# A fitted model's guesses for known or invented materials

CeRaO₃ (Pnma, no. 62) by ML-r²SCAN, quasi-harmonic to first order => average linear CTE at 300 K (r2SCAN) 9.2 10⁻⁶/K